Neural-network predictions for real and hypothetical materials (not simulated directly).

Calculations on Sc vacancy (v_Sc) diffusion in Sc2Te3 (Cmcm, No. 63) (ion charge: 3, path: the easiest) with ML-HSE06 on a learned potential's paths yield a migration barrier of 1.19 eV. With ML-r2SCAN+rVV10, we obtain for La5AsTe4 (R-3m, No. 166) an energy of formation of -1.88 eV/atom. Calculations on R-3m CuAlO2(01-12) on R-3m Ba2NF(10-14) with ML-r2SCAN+rVV10 with HSE06 band edges yield a valence offset (film less substrate) of -0.91 eV. With ML-HSE06, we obtain for AgFeW2O6 (P1, No. 1) an electronic permittivity of 6.36. Calculations on Ba2Sr4C3N6O3 (R-3m, No. 166) with ML-r²SCAN yield a hole mass of 3.4 m_e. With ML-HSE06, we obtain for Ho6ErS8 (Fm-3m, No. 225) (remark: 4f levels left out) an estimated band gap of 0.00 eV. Calculations on Ge24Si19Te33S24 glass with ML-r2SCAN with HSE06's shift (remark: a learned potential made the glass; this method failed a lab check) yield an estimated Tauc gap of 0.95 eV. Calculations on a single tin impurity atom in Ru (P6_3/mmc, No. 194) with ML-r²SCAN yield a heat of solution from its element of 0.83 eV. Calculations on CsSe4S5 (P-1, No. 2) with ML-r²SCAN yield a hole mass of 2.08 m_e. Calculations on the (101) surface of Co2TaAg (P4/mmm) with ML-r²SCAN yield a work function of 4.37 eV. With ML-r2SCAN+rVV10 with HSE06 band edges, we obtain for the tetragonal VNi3(001)/monoclinic AlNbO4(001) contact (remark: this method failed a lab check) an electron barrier of 0.72 eV. Calculations on Ga11Ge2Sb87 glass with ML-r2SCAN+D3 (remark: a learned potential made the glass) yield an estimated gap without tail states of 1.08 eV. Calculations on a neutral Te vacancy in Bi3SbTe6 (R-3m) (Te-rich) with ML-r2SCAN+rVV10 yield a defect formation energy of 1.70 eV. Calculations on the Li2SiO3(100)/RuAl(110) interface with ML-r2SCAN+rVV10 (remark: this method failed a lab check) yield a work of separation of 0.55 J/m². With ML-r2SCAN+rVV10, we obtain for Rb4CuAuP2 (C2/m, No. 12) an energy of formation of -0.47 eV/atom. With ML-r²SCAN, we obtain for Yb2GaC (P6_3/mmc, No. 194) an estimated band gap of 0.00 eV. With ML-r²SCAN, we obtain for NiSb2 on α-Ga2O3(0001) an interface energy of 1.35 J/m². With ML-r2SCAN+rVV10, we obtain for the Si-terminated Ti3SiC2(0001)/Ru(0001) interface (remark: this method failed a lab check) a work of separation of 4.85 J/m². With ML-HSE06, we obtain for amorphous Sb19Si7S74 (remark: a learned potential made the glass) an estimated gap without tail states of 2.29 eV. With ML-HSE06, we obtain for Ga14Si40Te18S28 glass (remark: a learned potential made the glass) an estimated gap without tail states of 2.04 eV. Calculations on In5GeSe5 (C2/m) with ML-r2SCAN+rVV10 yield an energy of formation of -0.50 eV/atom. Calculations on Mg4BiCu (I422, No. 97) with ML-r²SCAN yield a phonon-limited resistivity at 300 K of 25.7 μΩ cm. With ML-r²SCAN, we obtain for MgBeSiO4 (Pc, No. 7) an energy of formation of -3.00 eV/atom. Calculations on the (001) face of Sr3Ga2O6 (I4/mmm, No. 139) with ML-r²SCAN yield an ionization energy of 4.22 eV.